Values estimated by a neural network:

tetragonal Si₂TeP₂S (P4/m), Si–S exchange defect, charge: 0 by ML-r²SCAN => swap energy ΔE_swap for two nearby atoms 3.47 eV
AuGa in contact with diamond(110) by ML-r2SCAN with HSE06 band edges (remark: this method failed a lab check) => n-type SBH 4.19 eV
Ti-doped Pt at 550 K by ML-r²SCAN => ΔG_seg at grain boundaries 0.01 eV
Ta9Nb3Al4Sb6N18 (P3m1) by ML-r²SCAN (remark: without LO-TO splitting) => highest phonon wavenumber at q = 0 (without LO–TO splitting) 802 cm^-1
monoclinic La₂PdAgZn(100) (P2₁/m) by ML-r²SCAN => specific surface energy 0.85 J/m^2
Ba3Sn5BrF15 (P213) by ML-r²SCAN => electron effective mass m* 2.47 m₀
orthorhombic Sn₂Mn₄SbSe₈ (Ccce) by ML-r2SCAN+rVV10 => E_form -0.64 eV atom⁻¹
monolayer ZrSe₃/Tl(0001) by ML-r2SCAN+rVV10 => unrelaxed W_sep 0.90 J/m^2